A fitted model's guesses for possibly hypothetical materials (not simulated directly)

compound, symmetry, functional, remark, result
Nb6Ni16Ge7, Fm-3m, ML-r2SCAN meta-GGA, -, Drude plasma frequency 1.9 eV
InGaAs (In content 87.5%)/GaAsSb (Sb content 75%) interface (substrate: AlP₀.₀₆₂₅Sb₀.₉₃₇₅(001)), -, ML-HSE06 + spin-orbit coupling, this method failed a lab check, conduction band lineup (GaAs₀.₂₅Sb₀.₇₅ measured from In₀.₈₇₅Ga₀.₁₂₅As) 0.6 eV